ML estimates for materials that may not exist (not calculations).

Task: estimate the ML-HSE06 + spin-orbit coupling result for the In0.75Ga0.25As0.1875P0.8125/AlSb interface grown on In0.1875Al0.8125Sb(001) (remark: this method failed a lab check).
Answer: CBO (AlSb − In0.75Ga0.25As0.1875P0.8125) 1.17 eV

Task: estimate the ML-DFT-r2SCAN result for LaZr2Rh2 (I4/mmm).
Answer: αV/3 at room temperature 7.7 ×10⁻⁶ K⁻¹